Machine-learning estimates, not calculations

- P4/mmm FePt(001) on P6/mmm HfB2(11-20): ML-predicted r2SCAN+rVV10 W_sep 4.59 J/m^2
- P63cm GdInO3(10-10) on Fm-3m BaS(100): ML-predicted r2SCAN+rVV10 W_sep 1.38 J/m^2
- Li(100)/ZrGe2(021) junction: ML-predicted r2SCAN+rVV10 W_sep 1.79 J/m^2
- TbHg(100)/CrB(111) junction: ML-predicted r2SCAN+rVV10 W_sep 3.28 J/m^2
- MnAl(001)/SrPd2(100) junction: ML-predicted r2SCAN+rVV10 W_sep 3.05 J/m^2
- YCu5(11-21)/HoRh(111) junction: ML-predicted r2SCAN+rVV10 W_sep 3.22 J/m^2
- GaP(111)A/RbErO2(10-14) junction: ML-predicted r2SCAN+rVV10 W_sep 0.97 J/m^2
- V3B4(110)/KHoS2(0001) junction: ML-predicted r2SCAN+rVV10 (remark: this method failed a lab check: work of separation) W_sep 0.42 J/m^2
- TiSi2(111) [Fddd]/Sn(110) junction: ML-predicted r2SCAN+rVV10 W_sep 1.41 J/m^2
- SmRh(110)/V3Ge(110) junction: ML-predicted r2SCAN+rVV10 W_sep 3.87 J/m^2
- AlSb(100)/cubic CdS(100) junction: ML-predicted r2SCAN+rVV10 W_sep 2.26 J/m^2
- I-42m V3S(110) on P4/mcc TaTe4(100): ML-predicted r2SCAN+rVV10 W_sep 1.28 J/m^2
- Au(100)/Zr3Al3C5(0001) junction: ML-predicted r2SCAN+rVV10 W_sep 3.07 J/m^2
- A15 W(110)/Ta6S(001) junction: ML-predicted r2SCAN+rVV10 W_sep 6.39 J/m^2
- AlN(10-10)/GdVO4(110) junction: ML-predicted r2SCAN+rVV10 W_sep 1.64 J/m^2
- AgInS2(110)/CdSiAs2(110) junction: ML-predicted r2SCAN+rVV10 W_sep 1.27 J/m^2